Values estimated by a neural network for possibly hypothetical materials

We ran ML-r2SCAN+rVV10 with HSE06 band edges on rhombohedral RbDyO2 (0001) with a tetragonal Mo5Si3 (110) overlayer (remark: this method failed a lab check; 4f levels left out) and found that its electron barrier is 4.35 eV.
When Ta3FeSi7 (Cmcm) is calculated with ML-r2SCAN, the bulk modulus is 194 GPa.
We ran ML-r2SCAN+rVV10 on amorphous AlSiOxNy (Al:Si = 68:32, O:N = 79:21) (remark: a learned potential made the glass) and found that its Young's modulus is 153 GPa.
We ran ML-r2SCAN on the TiIr/InGaAs2 (001) interface and found that its interface energy is 0.73 J/m².